crystal, symmetry, case, method, remark, result
In (101) (I4/mmm) on ThSiO4 (110) (I41/amd), -, -, ML-r2SCAN+rVV10 with HSE06 band edges, this method failed a lab check, Schottky barrier Φ_n 2.07 eV
Li24P8SeS12O3, C2/m, -, ML-r2SCAN, -, K_0 43.3 GPa
Cs6Ba2Pd (01-12) surface, P-3m1, -, ML-r2SCAN+rVV10, -, surface energy 0.15 J m-2
TiSi2 (001) (Fddd) on PdSe (001) (P42/mbc), -, -, ML-r2SCAN+rVV10 with HSE06 band edges, this method failed a lab check, Schottky barrier Φ_n 0.16 eV
Tb3CuSnSe7, P63, antisite Cu on the Tb sublattice, ML-r2SCAN with HSE06 band edges, further charges may be stable; 4f levels left out, acceptor ionization energy (-1/0) 0.43 eV
YAu2In, Fm-3m, -, ML-PBEsol, -, electrical resistivity at 300 K 22.1 μΩ cm
Nb3MnP4, P63/mmc, -, ML-r2SCAN, -, electrical resistivity at 300 K 58 μΩ cm
RbTlPbBr6, P312, -, ML-r2SCAN+rVV10, -, effective mass of a hole (m*_h) 8.1 mₑ
MgIr2, I41/amd, "interstitial Ir diffusion, path: the easiest", ML-r2SCAN on a learned potential's paths, -, migration barrier E_m 0.59 eV
Ba2V3Ni2O11, Cm, at 300 K, ML-r2SCAN+U, -, lattice thermal conductivity κ_pure of isotopically pure material 1.99 W/(m·K)
Ba2CaZn3InGa4, P6/mmm, "Ca and Ga on each other's sites, charge: 0", ML-r2SCAN, -, formation energy of a pair of neighbouring anti-site defects 1.61 eV
Td-WTe2/1L Sb2Te3, -, -, ML-r2SCAN+rVV10, -, work per unit area to rigidly separate the interface 0.26 J m-2